Every entry in this file is a machine-learned estimate of what the listed functional would return, not a calculated or measured result. Some random noise has been added.

When the Mo_i defect at the interface between Ta2Co and Si(111) (remark: an idealized interface) is treated with ML-predicted r2SCAN, the dopant segregation energy (positive if the dopant prefers the semiconductor interior to every interface site) is -2.4 eV.
Note on bulk hexagonal BN with the B vacancy sitting right next to the P-on-B substitution: association energy (energy released on pairing, with all species neutral) with ML-predicted HSE06 is 5.2 eV.
The film-substrate work of separation (including relaxation, with the impurity remaining on the surface where it is more stable) for Ag(111) on Ta-ended ε-TaN-type TaN(0001) with F impurities at 1.1e15 cm⁻² between them (remark: not checked against measurements), according to ML-predicted r2SCAN, is about 0.1 J/m2.
At the ML-predicted r2SCAN+rVV10 level, the relaxed interfacial work of separation for the Os(0001)/B-ended NbB2(0001) (aluminium diboride structure) interface after the addition of an amount of C equivalent to 0.56 ML (remark: this method has passed no lab check, and failed one on pairs that react) is 3.1 J/m².
Going by ML-predicted r2SCAN, the work of separation for Cu(001)/MgB2(10-11) (aluminium diboride structure) with 7.4 atoms/nm² of N between film and substrate (remark: not checked against measurements) should be about 1.4 J/m².
For the nearest-neighbour configuration of an interstitial S atom and an interstitial Nb atom in 3C-SiC, the neutral binding energy (referenced to the two isolated neutral defects, positive if pairing is favoured) expected from ML-predicted HSE06 is about 3.4 eV.
The ML-predicted HSE06 functional places the pair dissociation energy (energy needed to split the neutral pair into isolated neutral defects) for a defect pair in Ge (Fd-3m) with the Au_i defect next to a single Cl interstitial at 1.27 eV.
If ML-predicted HSE06 is used for SiGe, ordered as zinc blende (the real alloy is random) with the Ru_i defect sitting right next to the vanadium interstitial, the resulting neutral-pair binding energy is 0.77 eV.
Applied to the interface between CuPd(110) and α-cristobalite-type SiO2(111) containing Si at a coverage of 1/4 ML (remark: this method failed a lab check: a work of adhesion's change between two substrates), ML-predicted r2SCAN+rVV10 gives the relaxed adhesion energy (work per area to split the interface, minimized over which surface keeps the impurity) as 0.59 J/m2.
If ML-predicted r2SCAN is used for an interface between Sb (arsenic type) and Si(001) containing the Ge_Si substitutional defect (remark: an idealized interface), the resulting bulk-to-interface transfer energy (dopant energy at the best interface site minus that in the semiconductor) is about 0.2 eV.
For the binding energy (cost of moving the two defects far apart, all species neutral) of the Pd_i defect immediately neighbouring a vacancy left by a missing Sn atom in SnO, ML-predicted HSE06 yields 0.6 eV.
